Surrogate-model predictions

HfO2 (space group Pca21), I_O-Nb_Hf complex | ML-HSE06 (remark: shallow levels aren't counted) | CBM-referenced depth of ε(+4/+2): 5.25 eV
α-Al2O3 (space group R-3c), substitutional Mo on the Al sublattice next to interstitial C | surrogate HSE06 (remark: shallow levels aren't counted) | depth of the -2/-3 level below the CBM: 0.91 eV
3C-SiC, complex of Ni on the Si site and P at a Si site | surrogate HSE06 | binding energy with pair and constituents neutral: 1.79 eV
HfZrO4 (space group Pc), Ti on Hf's site next to Zn on Hf's site, an ordered alloy | ML-HSE06 (remark: shallow levels aren't counted) | ε(+1/0) − E_V: 0.62 eV
ZnO, As on the Zn site paired with a Zn vacancy carrying total charge -1, wurtzite | ML-r2SCAN | rate-limiting migration barrier: 1.69 eV
bulk 2H-WS2, nearest-neighbor pair of substitutional Li on the W sublattice and Ge substituting for W | ML-HSE06 | binding energy (positive if they attract) (Fermi level at mid-gap): 0.16 eV
diamond, nearest-neighbor pair of interstitial hydrogen and a chlorine interstitial | ML-estimated HSE06 | binding energy with pair and constituents neutral: 2.97 eV
bulk hexagonal BN, B_N-Nb_B complex | ML-estimated HSE06 (remark: shallow levels aren't counted) | transition level above valence band (+1/0): 2.44 eV
hafnon, HfSiO4, one Sr atom in place of a host Hf atom next to the Co interstitial | ML-HSE06 (remark: shallow levels aren't counted) | +2/+1 ionization level above the VBM: 0.23 eV
rutile SnO2, substitutional copper on the tin sublattice next to a chlorine atom at an interstitial site | surrogate HSE06 (remark: shallow levels aren't counted) | ε(0/-1) referenced to the valence band edge: 1.42 eV
wurtzite GaN, Ge at a site normally held by Ga next to substitutional Mn on the Ga site | ML-predicted HSE06 | binding energy, neutral complex from neutral partners: 2.12 eV
hexagonal La2O3, C on O's site next to N on O's site | ML-predicted HSE06 | energy gain upon C_O(+6) + N_O(-1) → C_O–N_O(+5): 2.66 eV
rock-salt MgO, nearest-neighbour configuration of the O_Mg substitutional defect and Al substituting for Mg | ML-estimated HSE06 (remark: shallow levels aren't counted) | thermodynamic -3/-4 level above the valence band: 6.47 eV
ZrSiO4 (space group I41/amd), Fe on Si's site next to N on O's site | ML-HSE06 | binding energy (positive if they attract) (Fe_Si(0) + N_O(+1) → Fe_Si–N_O(+1)): 1.7 eV
alpha-quartz GeO2 (space group P3121), complex of substitutional F on the O sublattice and Se in place of one O atom | ML-predicted HSE06 | reaction energy gain for F_O(+1) + Se_O(+1) → F_O–Se_O(+2): -0.21 eV
LiTaO3 (space group R3c), Re in interstitial configuration, q = +2, rhombohedral | ML-predicted HSE06 | migration enthalpy: 2.09 eV